- La<sub>3</sub>Pt<sub>2</sub>AuIn<sub>3</sub> (space group No. 189): ML-r²SCAN P-wave velocity V<sub>P</sub> 3.6 km/s